# Values estimated by a neural network for real and hypothetical materials (not simulated directly)

[ML-r2SCAN+rVV10] zirconium tungsten oxide glass (W/(Zr+W) = 0.47) (remark: a learned potential made the glass): mass density ρ_m = 5.66 g cm⁻³
[ML-HSE06 + SOC] In0.375Ga0.625P/In0.5Al0.5As on GaAs(001) (remark: this method failed a lab check): band offset CBM(second layer) − CBM(first layer) = -0.10 eV